Machine-learning estimates, not calculations

compound	theory	remark	work of separation [J/m²]
rhombohedral LiCoO2(10-14) on kesterite Cu2ZnSnS4(001)	ML-r²SCAN+rVV10	-	0.9
P6$_3$/mmc Mg(0001) on an I4/mcm W$_2$B(211) substrate	ML-r²SCAN+rVV10	-	3
P4$_2$/nmc HfO$_2$(100) on a P4$_2$/nmc ZrO$_2$(100) substrate	ML-r²SCAN+rVV10	-	3.6
R$\bar{3}$m RbLuO$_2$(0001) on a R$\bar{3}$m GaGeTe(0001) substrate	ML-r²SCAN+rVV10	-	0.2
Pmn2$_1$ TaIrTe$_4$(001) on a Pm$\bar{3}$m PdCu$_3$(100) substrate	ML-r²SCAN+rVV10	-	1.2
Pmn2$_1$ Cu$_3$PSe$_4$(010) on a Pnma YCuS$_2$(100) substrate	ML-r²SCAN+rVV10	-	0.7
P6/mmm YCu$_5$(10$\bar{1}$0) on a Pnma SrH$_2$(100) substrate	ML-r²SCAN+rVV10	this method failed a lab check: work of separation	1.3
Pnma NiGe(001) on a P4/mmm TiAl(110) substrate	ML-r²SCAN+rVV10	-	2.8
Imma BaPbO$_3$(110) on a 4H SiC(0001)B substrate	ML-r²SCAN+rVV10	-	3.5
Cmcm TiSi2(010) on I4/mmm La2O2Te(102)	ML-r²SCAN+rVV10	this method failed a lab check: work of separation	1.2
I4/mmm TiAl$_3$(101) on a F$\bar{4}$3m ScAuSn(110) substrate	ML-r²SCAN+rVV10	this method failed a lab check: work of separation	2.7
Rh(001)/FeB-structured TiSi(001)	ML-r²SCAN+rVV10	this method has passed no lab check, and failed one on pairs that react	4.8
Li(110) on NaTaO3(010) (orthorhombic perovskite structure)	ML-r²SCAN+rVV10	this method failed a lab check: a work of adhesion's change between two substrates	1
P6/mmm YSi$_2$(10$\bar{1}$0) on an I4/mcm CuAl$_2$(110) substrate	ML-r²SCAN+rVV10	-	1.8
P6322 Ni3N(0001) on Fd-3m HfMo2(111)	ML-r²SCAN+rVV10	-	5.3
Pm$\bar{3}$m BaMoO$_3$(110) on a Pnma LaInO$_3$(100) substrate	ML-r²SCAN+rVV10	this method failed a lab check: work of separation	2.7
P6$_3$/mmc RhTe(10$\bar{1}$0) on a Pnma CaZrO$_3$(100) substrate	ML-r²SCAN+rVV10	this method failed a lab check: work of separation	0.6
P6/mmm NdGa$_2$(10$\bar{1}$2) on a P$\bar{3}$m1 Ta$_2$C(01$\bar{1}$1) substrate	ML-r²SCAN+rVV10	-	2.6
Pm$\bar{3}$m TiTc(100) on a R$\bar{3}$c Al$_2$O$_3$(01$\bar{1}$2) substrate	ML-r²SCAN+rVV10	this method failed a lab check: work of separation	1.6
I4/mmm Pt2Si(112) on I4/mcm Zr2Si(211)	ML-r²SCAN+rVV10	-	3.6
Pnma BaH$_2$(001) on a Fm$\bar{3}$m Li$_2$S(111) substrate	ML-r²SCAN+rVV10	-	0.8
P6$_3$/mmc Ru(10$\bar{1}$0) on an I4/m Ba$_2$CaWO$_6$(110) substrate	ML-r²SCAN+rVV10	this method failed a lab check: work of separation	2.1
Ia$\bar{3}$ Mg$_3$P$_2$(100) on an Ibam SiSe$_2$(010) substrate	ML-r²SCAN+rVV10	-	0.4
Fm$\bar{3}$m HoAs(100) on a F$\bar{4}$3m TiCoSb(110) substrate	ML-r²SCAN+rVV10	this method failed a lab check: work of separation	1.6